Output of a DFT surrogate for possibly hypothetical materials:

According to an ML model of a dielectric-dependent hybrid+SOC, the YInO3–CaSnO3 heterointerface on SrTiO3(001) (remark: this method failed a lab check) has a conduction band offset ΔEc (positive if lower in YInO3) of -0.82 eV.
According to an ML model of a dielectric-dependent hybrid+SOC, the PbHfO3–KTaO3 heterointerface on SrSnO3(001) (remark: this method failed a lab check) has a conduction band offset ΔEc (positive if lower in PbHfO3) of -0.51 eV.
According to an ML model of a dielectric-dependent hybrid+SOC, PbZr0.25Sn0.75O3/CaSnO3 on Ba0.5Sr0.5TiO3(001) (remark: this method failed a lab check) has a conduction band offset ΔEc (positive if lower in PbZr0.25Sn0.75O3) of 0.32 eV.
According to an ML model of a dielectric-dependent hybrid+SOC, the LaScO3–Ba0.5Pb0.5Sn0.25Ti0.75O3 heterointerface on BaHf0.25Ti0.75O3(001) (remark: this method failed a lab check) has a conduction band offset ΔEc (positive if lower in LaScO3) of -2.78 eV.
At the ML model of a dielectric-dependent hybrid+SOC level, the β-Ga2O3–β-(AlxGa1−x)2O3 (x = 0.125) heterointerface on β-In0.25Ga1.75O3(010) (remark: this method failed a lab check) shows a conduction band offset ΔEc (positive if lower in β-Ga2O3) of 0.22 eV.
At the ML model of a dielectric-dependent hybrid+SOC level, the YInO3–NaSbO3 heterointerface on La0.5Bi0.5Al0.25Sc0.75O3(001) (remark: this method failed a lab check) shows a conduction band offset ΔEc (positive if lower in YInO3) of -2.65 eV.
According to an ML model of a dielectric-dependent hybrid+SOC, β-In0.25Ga1.75O3/β-Al1.25In0.5Ga0.25O3 on β-Ga2O3(001) (remark: this method failed a lab check) has a conduction band offset ΔEc (positive if lower in β-In0.25Ga1.75O3) of 0.59 eV.
According to an ML model of a dielectric-dependent hybrid+SOC, the Na0.5Ag0.5Ta0.5Nb0.5O3–NaSbO3 heterointerface on BaSnO3(001) (remark: this method failed a lab check) has a conduction band offset ΔEc (positive if lower in Na0.5Ag0.5Ta0.5Nb0.5O3) of -1.28 eV.
At the ML model of a dielectric-dependent hybrid+SOC level, the LaInO3–BaTixGe1−xO3 (x = 0.25) heterointerface on YInO3(001) (remark: this method failed a lab check) shows a conduction band offset ΔEc (positive if lower in LaInO3) of -1.87 eV.
According to an ML model of a dielectric-dependent hybrid+SOC, K0.5Ag0.5NbO3/KNbO3 on PbHf0.25Ti0.75O3(001) (remark: this method failed a lab check) has a conduction band offset ΔEc (positive if lower in K0.5Ag0.5NbO3) of -0.08 eV.
At the ML model of a dielectric-dependent hybrid+SOC level, the NaTaO3–BaxSr1−xGeO3 (x = 0.5) heterointerface on SrTiO3(001) (remark: this method failed a lab check) shows a conduction band offset ΔEc (positive if lower in NaTaO3) of -2.28 eV.
According to an ML model of a dielectric-dependent hybrid+SOC, the β-Al1.5In0.25Ga0.25O3–β-Al0.25In0.25Ga1.5O3 heterointerface on β-In0.25Ga1.75O3(−201) (remark: this method failed a lab check) has a conduction band offset ΔEc (positive if lower in β-Al1.5In0.25Ga0.25O3) of -0.84 eV.
According to an ML model of a dielectric-dependent hybrid+SOC, NaTa0.25Nb0.75O3/SrTiO3 on KTaO3(001) (remark: this method failed a lab check) has a conduction band offset ΔEc (positive if lower in NaTa0.25Nb0.75O3) of 0.32 eV.
According to an ML model of a dielectric-dependent hybrid+SOC, β-Al1.25In0.25Ga0.5O3/β-AlIn0.25Ga0.75O3 on β-Al0.75Ga1.25O3(−201) (remark: this method failed a lab check) has a conduction band offset ΔEc (positive if lower in β-Al1.25In0.25Ga0.5O3) of -0.14 eV.
According to an ML model of a dielectric-dependent hybrid+SOC, the KNbO3–BiScO3 heterointerface on SrTiO3(001) (remark: this method failed a lab check) has a conduction band offset ΔEc (positive if lower in KNbO3) of 1.49 eV.
At the ML model of a dielectric-dependent hybrid+SOC level, the BaGeO3–KxNa1−xNbO3 (x = 0.5) heterointerface on BiInO3(001) (remark: this method failed a lab check) shows a conduction band offset ΔEc (positive if lower in BaGeO3) of 1.03 eV.